Throughout this document, values are a machine-learned model's estimates of what the named functional would produce, not calculations or measurements. Some random noise has been added.

If surrogate HSE06 is used for a pair of adjacent defects in AlAs (F-43m) comprising the As monovacancy and substitutional Si on the As site, the resulting neutral binding energy (referenced to the two isolated neutral defects, positive if pairing is favoured) is about 1.9 eV.
Result for a pair of adjacent defects in α-Al2O3 comprising Si at a site normally held by O and Pd substituting for Al (remark: all defects neutral), surrogate HSE06 level, pair binding energy: 3.62 eV.
Question: For a complex of Hf at an interstitial site and a single N atom replacing S at nearest-neighbour separation in bulk 2H-MoS2, what is the binding energy (neutral pair relative to its separate neutral parts, positive if bound) in surrogate HSE06? Answer: 2.7 eV.
For a complex of one Ru atom in an interstitial position and an interstitial Ta atom at nearest-neighbour separation in Cu2O, the pair stabilization energy (energy saved by combining two neutral defects into a neutral complex) expected from surrogate HSE06 is 2.1 eV.
